Output of a DFT surrogate for known or invented materials (not first-principles results):

crystal	theory	remark	barrier height for holes going from the first layer to the second layer [eV]
gallium antimonide/InP0.625As0.375 heterojunction, pseudomorphic on InP(001)	ML-HSE06+SOC	this method failed a lab check	1.03
magnesium selenide/AlSb0.3125P0.6875 heterojunction, pseudomorphic on GaAs0.375Sb0.625(110)	ML-HSE06+SOC	this method failed a lab check	-1.96
Al0.8125In0.1875As/indium phosphide heterojunction, pseudomorphic on InAs(001)	ML-HSE06+SOC	this method failed a lab check	0.12
Ga0.5625Al0.4375As/AlP0.75As0.25 heterojunction, pseudomorphic on GaAs(001)	ML-HSE06+SOC	this method failed a lab check	0.57
In0.3125Al0.1875Ga0.5As0.3125P0.6875/indium arsenide heterojunction, pseudomorphic on Ge(110)	ML-HSE06+SOC	this method failed a lab check	-0.79
Ge0.46875Si0.53125/Si0.4375Ge0.5Sn0.0625 heterojunction, pseudomorphic on Ge(001)	ML-HSE06+SOC	this method failed a lab check	-0.07
gallium antimonide/In0.625Al0.375P0.375Sb0.625 heterojunction, pseudomorphic on GaSb(110)	ML-HSE06+SOC	this method failed a lab check	0.39
InP0.625As0.375/In0.625Al0.1875Ga0.1875As heterojunction, pseudomorphic on InP(001)	ML-HSE06+SOC	this method failed a lab check	-0.12
Ga0.875In0.125As/In0.375Al0.625As0.75Sb0.25 heterojunction, pseudomorphic on GaAs(110)	ML-HSE06+SOC	this method failed a lab check	-0.24
Cd0.625Zn0.375Se/In0.25Ga0.75As0.75Sb0.25 heterojunction, pseudomorphic on ZnTe(001)	ML-HSE06+SOC	this method failed a lab check	-1.09
InSb0.125P0.875/GaSb0.375P0.625 heterojunction, pseudomorphic on In0.4375Ga0.5625P(001)	ML-HSE06+SOC	this method failed a lab check	-0.12
GaSb0.4375As0.5625/Ga0.4375In0.5625As heterojunction, pseudomorphic on InP(001)	ML-HSE06+SOC	this method failed a lab check	0.34
AlAs0.6875Sb0.3125/InAs on MgSe0.5Te0.5(001)	ML-HSE06+SOC	this method failed a lab check	0.02
In0.0625Al0.8125Ga0.125P/AlP on In0.375Al0.625As(001)	ML-HSE06+SOC	this method failed a lab check	0.09
In0.0625Al0.25Ga0.6875As/Mg0.4375Zn0.5625Se heterojunction, pseudomorphic on GaAs(110)	ML-HSE06+SOC	this method failed a lab check	1.24
AlSb0.9375P0.0625/In0.1875Al0.8125As0.9375Sb0.0625 heterojunction, pseudomorphic on InP(001)	ML-HSE06+SOC	this method failed a lab check	0.68
Sn0.0625Ge0.9375/GaSb0.5As0.5 heterojunction, pseudomorphic on Ge(110)	ML-HSE06+SOC	this method failed a lab check	0.10
CdSe0.3125S0.6875/In0.625Al0.375As0.75Sb0.25 heterojunction, pseudomorphic on GaAs(001)	ML-HSE06+SOC	this method failed a lab check	-1.47
In0.625Al0.25Ga0.125As/Al0.5Ga0.5As0.3125Sb0.6875 heterojunction, pseudomorphic on InP(001)	ML-HSE06+SOC	this method failed a lab check	-0.51
cadmium selenide/Al0.0625Ga0.9375As0.0625Sb0.9375 heterojunction, pseudomorphic on InP(001)	ML-HSE06+SOC	this method failed a lab check	-1.50
gallium arsenide/Ga0.3125Al0.6875As heterojunction, pseudomorphic on GaP(110)	ML-HSE06+SOC	this method failed a lab check	0.42
Al0.4375In0.5625As/GaSb0.5As0.5 heterojunction, pseudomorphic on InP(110)	ML-HSE06+SOC	this method failed a lab check	-0.62
Ga0.9375Al0.0625Sb/Al0.875Ga0.125As0.0625Sb0.9375 heterojunction, pseudomorphic on GaAs(001)	ML-HSE06+SOC	this method failed a lab check	0.44
aluminum arsenide/In0.375Ga0.625As0.25P0.75 heterojunction, pseudomorphic on GaAs(110)	ML-HSE06+SOC	this method failed a lab check	-0.25